Task: estimate the ML-DFT-r2SCAN result for CsNaLiAsO$_4$ (No. 128).
Answer: rigidity modulus 23.8 GPa

Q: What does an ML model of a dielectric-dependent hybrid + SOC give for LaScO3/K0.5Na0.5NbO3 on KTaO3(001) (remark: this method failed a lab check)?
A: The valence-band edge of LaScO$_3$ above that of K$_{0.5}$Na$_{0.5}$NbO$_3$ is -0.12 eV.